* Sn2BeZnSb4 in I-4, Mo atom occupying a Sb lattice site: ML-r²SCAN with HSE06 band edges (remark: further charges may be stable) trap level E_t − E_v (+/0) 0.01 eV
* Ag3NbSe2O2 in Cmm2, W on Nb's site: ML-DD-RSH-CAM (remark: further charges may be stable) trap level E_t − E_v (+/0) 1.58 eV
* MgSrF4 in Cmc21, Sc atom occupying a Mg lattice site: ML-hybrid DFT (HSE06) (remark: further charges may be stable) trap level E_t − E_v (+/0) 8.28 eV
* Al3ScN4 in Cm, N vacancy: ML-r²SCAN with HSE06 band edges (remark: further charges may be stable) trap level E_t − E_v (+/0) 3.69 eV